According to ML-r2SCAN with HSE06 band edges, Eu on Ca's site in Sr6CaZr(BO3)6 (R-3) (remark: further charges may be stable) has a transition level ε(0/+) measured from the VBM of 3.1 eV.

At the ML-r2SCAN+rVV10 level, Sr3CaSiGe3O12 (P63/mmc) shows an estimated bandgap energy of 3.6 eV.

At the ML-r2SCAN meta-GGA level, the Ca2Cu2Pt (001) surface (C2/m) shows a work function φ of 2.9 eV.

At the ML-r2SCAN+rVV10 level, Lu6Mg9BeMoO22 (P-1) shows a bulk modulus of 150 GPa.

According to ML-r2SCAN with HSE06 band edges, a Zr5Ge3/CdS (000-1) Schottky junction (remark: this method failed a lab check) has an n-type Schottky barrier of 0.3 eV.

According to ML-r2SCAN+D3, As38Ge24Se20Te18 glass (remark: a learned potential made the glass) has an E_form of 0.0 eV/atom.

According to ML-HSE06 hybrid DFT, Ga3NbO10Tl2 (I-4m2) has a ΔEf of -1.6 eV/atom.

At the ML-HSE06 with spin–orbit coupling level, the InP0.0625As0.9375/GaSb interface, strained to InP (001) (remark: this method failed a lab check) shows a VBO (InAs0.9375P0.0625 − GaSb) of -0.7 eV.

According to ML-r2SCAN+rVV10 with HSE06 band edges, SrF2 (111) (Fm-3m) on top of Si (111) (Fd-3m) has a VBO (SrF2 − Si) of -5.9 eV.

According to ML-HSE06 hybrid DFT, FrLi2O4Re (I-4) has an estimated bandgap energy of 2.7 eV.

At the ML-r2SCAN+rVV10 level, Ca2CoF8Sr (P2/m) shows an effective mass (holes) of 29 m_0.

At the ML-r2SCAN meta-GGA level, an amorphous SiO2/HfO2 gate stack with 75% Ba–25% Lu oxide dipole layer (remark: a learned potential made the glass; this method failed a lab check; the HfO2 is largely crystalline) shows a threshold-voltage change (ΔVTH) of -1.13 V.

According to ML-r2SCAN with HSE06 band edges, a NbB/BeTe (001) Schottky junction (remark: this method failed a lab check) has an n-type Schottky barrier of 2.0 eV.

At the ML-r2SCAN+rVV10 level, CsCu3S2 (C2/m) shows a mean κ_lat at 300 K with no phonon–isotope scattering (r2SCAN phonon BTE) of 0.9 W/(m·K).

According to an ML model of a dielectric-dependent hybrid with spin–orbit coupling, the β-AlGa0.75In0.25O3/β-Al1.25In0.25Ga0.5O3 interface, strained to β-Al1.25Ga0.75O3 (010) (remark: this method failed a lab check) has a CBO (β-Al1.25In0.25Ga0.5O3 − β-AlIn0.25Ga0.75O3) of 0.1 eV.

At the ML-r2SCAN+rVV10 with HSE06 band edges level, Rh (001) deposited on corundum-type In2O3 (01−12) shows an n-type Schottky barrier of 0.0 eV.

At the ML-r2SCAN meta-GGA level, Ag32O32PoS8Te7 (R3) shows an optical dielectric constant of 6.4.

At the ML-r2SCAN meta-GGA level, the (03-1) surface of Al13Re2 (P-1) shows a work function φ of 4.2 eV.

According to ML-r2SCAN+U and HSE06, Ba3Ca4O24Re8Sr (Pmm2) has a low-frequency dielectric constant of 20.

According to ML-r2SCAN meta-GGA, Sb60S33Te7 glass (remark: a learned potential made the glass) has a static relative permittivity εr of 35.

According to ML-r2SCAN+U, Ca2La3FeCo2O13 (P4mm) has an estimated bandgap energy of 0.0 eV.

At the ML-r2SCAN+rVV10 level, a ZrC (100) contact to SnS monolayer shows an ideal work of separation (unrelaxed) of 0.9 J/m².

At the ML-r2SCAN meta-GGA level, AlCZr2 (R-3m) shows an intraband plasma frequency of 4.0 eV.

According to ML-r2SCAN meta-GGA, Au5HO30Ta6Tc6 (P1) has a shear modulus of 62 GPa.